These calculated values have been blurred a little, so none is exact.

Using approximate DFT-r2SCAN, we find that the migration energy (E_m) parallel to [0 1 0] for Hᵢ diffusion in orthorhombic Si₂N₂O (q=-1) is 0.5 eV.
For phosphorus incorporated in the film on the silicon site surrounded by 3 yttrium and 3 silicon atoms (site 3) in sample 4 of silicon contacted with amorphous Y₀.₃₃Si₀.₆₇, we find the approximate r2SCAN (VASP, relaxed, k points: 4) E_seg relative to the bulk to be -1.22 eV.
Result for the junction between Zn₀.₇₅Mg₀.₂₅Se₀.₇₅Te₀.₂₅ and InSb₀.₀₆₂₅P₀.₉₃₇₅, strained to InP₀.₉₃₇₅Sb₀.₀₆₂₅ (110) (remark: this method failed a lab check: barrier for electrons), approximate HSE06 + spin-orbit coupling level, band offset CBM(second layer) − CBM(first layer): about -0.32 eV.
With approximate r2SCAN+rVV10 with HSE06 band edges, the band offset VBM(film) − VBM(substrate) for a cubic RuSi (100)/monoclinic Ba₃As₁₄ (001) heterostructure is about 1.1 eV.
In the approximate DFT-r2SCAN description of Tiᵢ diffusion in α-quartz GeO₂ (q=+2) (remark: At the highest saddle the closed shell isn't the lowest electronic state), the energy barrier for three-dimensional migration is about 2.14 eV.
Within the approximate DFT-r2SCAN approximation, the max. E_TS over solute jumps for diffusion of S-site N via S vacancies in bulk 2H-MoS₂ (q=+1) (remark: In r2SCAN, at the highest saddle, a mostly empty level lies below the host's valence edge, so the defect may not quite hold this charge there) takes the value 3.27 eV.
For the junction between InP₀.₅As₀.₅ and InP₀.₁₂₅As₀.₈₇₅, strained to InAs₀.₈₇₅P₀.₁₂₅ (001), approximate HSE06 + spin-orbit coupling gives the band offset CBM(second layer) − CBM(first layer) as -0.2 eV.
Using approximate HSE06 + spin-orbit coupling, we find that the band offset VBM(first layer) − VBM(second layer) for the junction between Cd₀.₄₃₇₅Mg₀.₅₆₂₅S₀.₁₂₅Se₀.₈₇₅ and Zn₀.₆₂₅Hg₀.₃₇₅Se, strained to InP (001) is -0.7 eV.
With exchange and correlation described by approximate DFT-r2SCAN, the migration energy (E_m) parallel to [0 0 1] for Beᵢ diffusion in rutile GeO₂ (q=+2) is 0.23 eV.
The entry for the junction between GaAs and GaP₀.₄₃₇₅As₀.₅₆₂₅, strained to GaAs (001) records the approximate HSE06 + spin-orbit coupling band offset CBM(second layer) − CBM(first layer) as about 0.16 eV.
This section concerns a MoO₃/HfNBr van der Waals heterostructure (remark: unreliable, as it has next to no gap), whose band offset CBM(top layer) − CBM(bottom layer) in approximate r2SCAN+rVV10 with HSE06 band edges is about -2.23 eV.
Approximate DFT-r2SCAN lowest calculated energy vs. the NN pair (charge +1, separation 3.35 Å) for the (Va_O–Al_Ge) defect complex in argutite (GeO₂): about 0.1 eV.
With the approximate HSE06 + spin-orbit coupling functional, the band offset CBM(second layer) − CBM(first layer) for the junction between Al₀.₈₁₂₅In₀.₁₈₇₅As and Ge, strained to Ge (110) (remark: this method failed a lab check: barrier for electrons) works out to -0.3 eV.
At the approximate r2SCAN+rVV10 with HSE06 band edges level, the band offset CBM(film) − CBM(substrate) for a t-ZrO₂ (001)/cubic AlAs (100) heterostructure is about 0.2 eV.
For reference, the approximate DFT-r2SCAN bulk-to-interface segregation energy ΔE_seg (In₀.₅Al₀.₅As bulk reference) for an interfacial B impurity occupying the Al, Ga or In site in the In₀.₅Al₀.₅As-on-In₀.₅Ga₀.₅As(001) heterostructure (0.72 x 10^14 cm^-2) is about -0.1 eV.
If you need the association energy ((Li_Ga-Ti_Ga)× from Li_Ga′ + Ti_Ga•, positive means attraction) for Li on Ga's site next to Ti on Ga's site in beta-Ga2O3 (C2/m), approximate DFT-r2SCAN gives about 1.06 eV.
Approximate DFT-HSE06 metastable charge-state transition level (3-/2-) under the CBM for the (P_Si–F_O) defect complex in ZrSiO₄ (#141): about 0.26 eV.
With approximate DFT-r2SCAN, the solute–vacancy binding energy E_b (E_b > 0 for attraction) for Mn migration by the vacancy mechanism in Pt (Fm-3m, fcc, on Pt's site, paired with a vacancy of Pt) (remark: In r2SCAN the guest polarises the host, so that the supercell has 16 Bohr magnetons at the lowest form, and 8 at the saddle) is about 0.0 eV.
